melt-quenched amorphous Hf0.6Al0.4O1.2N0.4 was studied in ML-r2SCAN (remark: a learned potential made the glass), where its static k value equals 17. amorphous Si60Zn24Li16 oxynitride with 16% N was studied in ML-r2SCAN (remark: a learned potential made the glass), where its static k value equals 6.9. Within ML-r2SCAN, amorphous Zn44Si40Te16 oxide (remark: a learned potential made the glass) is found to have a static k value of 9. Within ML-r2SCAN, melt-quenched amorphous 73HfO2–27BaO (mol%) (remark: a learned potential made the glass) is found to have a static k value of 17. Within ML-r2SCAN, melt-quenched amorphous 39Al2O3–33B2O3–28Y2O3 (mol%) (remark: a learned potential made the glass) is found to have a static k value of 10. melt-quenched amorphous 64.2SnO2–12.3Ga2O3–11.1In2O3–12.3ZnO (mol%) was studied in ML-r2SCAN (remark: a learned potential made the glass), where its static k value equals 14. melt-quenched amorphous Hf0.69Si0.31O1.854N0.098 was studied in ML-r2SCAN (remark: a learned potential made the glass), where its static k value equals 13. Within ML-r2SCAN, melt-quenched amorphous Al0.39Mg0.3Si0.16Ba0.15O1.054N0.201 (remark: a learned potential made the glass) is found to have a static k value of 10.